Properties predicted by machine learning for known or invented materials (not calculations):

ML-r²SCAN+rVV10 predicts that Bi₈Tl₃LiTe₂ [R3m] has an average volume per atom of 34.1 Å³ per atom. ML-r2SCAN predicts that ScLa₄Te₅ [R-3m] has an average volume per atom of 32.3 Å³ per atom.